Bi3SbTe6 (Cm) by ML-r²SCAN → CBM effective mass 0.19 m₀